Estimated by a model fitted to DFT

crystal; theory; remark; interfacial work of separation [J/m²]
brookite-type TiO₂(110) covered by Cd(0001); estimated r2SCAN+rVV10; this method failed a lab check: a work of adhesion's change between two substrates; 0.6
cubic TiW(100) [bcc (100)] with a cubic MgAu(110) overlayer; estimated r2SCAN+rVV10; -; 2.7
orthorhombic KO(111) with a rhombohedral MgB₉N(0001) overlayer; estimated r2SCAN+rVV10; -; 0.4
trigonal Sm₂O₂S(0001) with a monoclinic Nb₂Se(100) overlayer; estimated r2SCAN+rVV10; this method failed a lab check: work of separation; 1.5
monoclinic Ta₂O₅(100) with a tetragonal Ti₂N(110) overlayer; estimated r2SCAN+rVV10; this method failed a lab check: work of separation; 2.9
tetragonal TeO₂(101) with an orthorhombic Co₂Si(001) overlayer; estimated r2SCAN+rVV10; this method failed a lab check: work of separation; 1.5
F-43m ScNiBi(110) on P-3m1 BaMg2P2(0001); estimated r2SCAN+rVV10; -; 1.1
Im-3m W(100) on P-31c Ti3O(10-10); estimated r2SCAN+rVV10; -; 4.7
rhombohedral TlBiS₂(101̄4) with a tetragonal CoPt(101) overlayer; estimated r2SCAN+rVV10; this method failed a lab check: work of separation; 1.8
hexagonal V₂AlC(0001) with a hcp Lu(0001) overlayer; estimated r2SCAN+rVV10; -; 3.7
trirutile ZnSb₂O₆(101) with an orthorhombic Co₂Si(101) overlayer; estimated r2SCAN+rVV10; this method failed a lab check: work of separation; 2
hexagonal NbN(101̄2) with a cubic TiN(100) overlayer; estimated r2SCAN+rVV10; -; 3.3